ML-r2SCAN meta-GGA gives Pt₃Y/a-HfO₂ (remark: a learned potential made the glass; this method failed a lab check) an effective work function of 4.35 eV. ML-r2SCAN meta-GGA predicts that crystalline Nb₃AlN₄/a-HfO₂ (remark: a learned potential made the glass; this method failed a lab check) has an effective work function of 4.03 eV.